formula & symmetry & case & functional & remark & result \\
\hline
Al0.68Si0.25Ti0.07O1.66 glass & - & - & ML-DFT (r2SCAN) & a learned potential made the glass & estimated gap with tail states 3.23 eV \\
F-43m ZnTe(110)/P3_121 AlAsO4(01-12) interface & - & - & ML-r2SCAN+rVV10 & this method failed a lab check & work of separation 0.58 J/m² \\
tetragonal BaSrYNbO6 & #86 & - & ML-DFT (r2SCAN) & - & hole mass 3.6 m_e \\
cubic PtGa26As27 & #216 & - & ML-DFT (r2SCAN) & - & formation energy -0.42 eV per atom \\
trigonal Ti9C4O2 & #165 & - & ML-DFT (r2SCAN) & - & estimated band gap 0.00 eV \\
orthorhombic Pb2PtO6 & #58 & - & ML-GW (G0W0 from HSE06) & - & estimated band gap 1.22 eV \\
KTlGe2Te3 & Imm2 & - & ML-r2SCAN+rVV10 & - & mean lattice thermal conductivity with one isotope of each element at 300 K by the Boltzmann equation in r2SCAN 0.35 W/(m K) \\
monoclinic GeRu2O6 & #13 & - & ML-DFT (r2SCAN) & - & mean linear thermal expansion at 300 K 5.0 ppm/K \\
Ga7YN8 & Cm & - & ML-DFT (r2SCAN) & without LO-TO splitting & highest zone-center phonon frequency 718 cm⁻¹ \\
1L-GaTe in contact with Cr(110) & - & - & ML-r2SCAN+rVV10 with HSE06 band edges & this method failed a lab check & electron barrier 0.63 eV \\
orthorhombic ThGe2 & #63 & Ge and Th on each other's sites, charge: 0 & ML-DFT (r2SCAN) & - & energy to exchange two nearby atoms 3.16 eV \\
triclinic Rb3In(IO3)6 & #2 & - & ML-DFT (r2SCAN) & - & bulk modulus 27.3 GPa \\
CaCl2 & Pnma & In on Ca's site, in the growth that favours it most & ML-r2SCAN with HSE06 band edges & further charges may be stable & formation energy with Fermi level in mid gap 0.82 eV \\
BaAs & P212121 & - & ML-r2SCAN+rVV10 & - & bulk modulus 35.7 GPa \\
tetragonal SiLaO4 & #131 & - & ML-DFT (r2SCAN) & without LO-TO splitting & highest zone-center phonon frequency 981 cm⁻¹ \\
cubic Zr3SnC & #221 & Sn and Zr on each other's sites, charge: 0 & ML-DFT (r2SCAN) & - & energy to exchange two nearby atoms 3.36 eV \\